Estimates, from a fitted model

# ML-estimated electronic dielectric constant; ML-estimated thermal conductivity [W m⁻¹ K⁻¹]; ML-estimated formation enthalpy [eV/atom]; ML-estimated incompressibility [gigapascals]; ML-estimated band gap [eV]
SrBiFeO4, 5.3, 2.25, -2.02, 84, 2.1
BrMn, 4.59, 2.43, -0.84, 23.1, 3.1
Ag2HgSe2, 11.4, 0.352, -0.19, 53, 0.8
PtV2O7, 5.7, 7.6, -1.76, 63, 1.6
Ge2Te4Bi2S, 29.4, 0.53, -0.27, 40.3, 0.44
Ni0.92Ca0.08O (Fm-3m), 5.1, 11.8, -1.40, 189, 3.7
NaCaSb, 8.0, 2.18, -0.91, 33.2, 1.4
BaCo2S8, 7.1, 2.23, -0.72, 40.0, 1.4
Ta2V3Cl15, 4.06, 1.21, -1.52, 14.8, 1.6
Cs2Sn2Br3F21, 2.35, 0.81, -1.76, 13.5, 4.1
Pb1.83Mg0.2Nb1.8O6.39, 5.7, 1.13, -2.31, 89, 3.5
Bi1.98Ce0.02S3, 13.4, 0.83, -0.32, 37.0, 1.2
CsAlI4, 3.27, 0.439, -1.22, 8.5, 4.4
AsGaS2, 7.1, 3.45, -0.60, 28.6, 1.9
Ti4ZnFe3O12, 5.2, 2.46, -2.62, 177, 1.6
LiI0.85Br0.15, 3.66, 0.83, -1.46, 20.7, 5.8
KMgCoO3, 3.44, 3.79, -1.97, 71, 1.8
YAs0.03N0.97, 8.8, 9.7, -1.92, 169, 1.7
Pb1.83Mg1.16P0.84O6.39 (Fd-3m), 4.01, 2.21, -1.98, 114, 2.9
Ba3Br2O2, 3.45, 1.25, -2.89, 40.3, 4.5
CeCoAgS4, 10.1, 1.28, -1.10, 69, 0.8
Al0.94In0.06N, 4.28, 26.8, -1.54, 200, 5.3
Ba0.95Sr0.05Cl2, 2.91, 1.36, -2.97, 32.1, 7.7
HgS4Yb2, 6.1, 1.57, -1.57, 72, 2.1